Surrogate-model predictions for materials that may not exist (not simulated directly):

According to ML-r²SCAN+rVV10 with HSE06 band edges, a film of Hf(0001) (P6_3/mmc) on CaSb2O6(10-11) (P-31m) (remark: this method failed a lab check) has an EF − Ev at the interface of 4.43 eV.
At the ML-r²SCAN+rVV10 with HSE06 band edges level, a film of Mo(110) (Im-3m) on AgI(110) (F-43m) (remark: this method failed a lab check) shows an EF − Ev at the interface of 1.67 eV.
According to ML-r²SCAN+rVV10 with HSE06 band edges, a film of ScNi2(111) (Fd-3m) on ZnTe(100) (F-43m) (remark: this method failed a lab check) has an EF − Ev at the interface of 0.89 eV.
At the ML-r²SCAN+rVV10 with HSE06 band edges level, a film of Ho(10-10) (P6_3/mmc) on BaMg2Sb2(0001) (P-3m1) (remark: this method failed a lab check; 4f levels left out) shows an EF − Ev at the interface of 0.99 eV.
At the ML-r²SCAN+rVV10 with HSE06 band edges level, P63/mmc TaS2(0001) on I-42d AgAlTe2(101) (remark: this method failed a lab check) shows an EF − Ev at the interface of 0.29 eV.
At the ML-r²SCAN+rVV10 with HSE06 band edges level, a film of LaTe(100) (Fm-3m) on KPrTe2(10-14) (R-3m) (remark: this method failed a lab check; 4f levels left out) shows an EF − Ev at the interface of 1.46 eV.
At the ML-r²SCAN+rVV10 with HSE06 band edges level, a film of Ti(0001) (P6_3/mmc) on RuGa2(001) (Fddd) (remark: this method failed a lab check) shows an EF − Ev at the interface of -0.21 eV.
According to ML-r²SCAN+rVV10 with HSE06 band edges, a film of W(100) (Pm-3n) on ZrO2(001) (P4_2/nmc) (remark: this method failed a lab check) has an EF − Ev at the interface of 4.46 eV.
According to ML-r²SCAN+rVV10 with HSE06 band edges, a film of RuO2(110) (P4_2/mnm) on CuAlO2(01-12) (R-3m) (remark: this method failed a lab check) has an EF − Ev at the interface of 0.93 eV.
At the ML-r²SCAN+rVV10 with HSE06 band edges level, P4/mmm TiAlN2(001) [rock salt (100)] on F-43m ScNiSb(110) (remark: this method failed a lab check) shows an EF − Ev at the interface of 0.05 eV.
According to ML-r²SCAN+rVV10 with HSE06 band edges, a film of LaMg(100) (Pm-3m) on SnO2(100) (P4_2/mnm) (remark: this method failed a lab check) has an EF − Ev at the interface of 3.52 eV.
According to ML-r²SCAN+rVV10 with HSE06 band edges, a film of CoSn2(100) (I4/mcm) on ZrS2(0001) (P-3m1) (remark: this method failed a lab check) has an EF − Ev at the interface of 1.41 eV.